Calculated results with some random noise added

[approximate HSE06] β-Si3N4, complex of aluminum replacing a silicon atom and silicon at a nitrogen site (remark: Al_Si–Si_N(+4) may not be converged): thermodynamic +4/+2 level above the valence band = 0.35 eV
[approximate r2SCAN] ZrSiO4, interstitial Co [+3], zircon-type (remark: At the highest saddle the closed shell isn't the lowest electronic state; If the spin changes on the way, to 4 unpaired electrons, the barrier in r2SCAN could be as low as 1.07 eV; If the spin changes on the way, to 4 unpaired electrons, the barrier in HSE06 could be as low as 0.86 eV; If the spin changes on the way, to 2 unpaired electrons, the barrier in r2SCAN in the smaller cell could be as low as 1.23 eV): activation energy for migration (along [0 0 1]) = 2.05 eV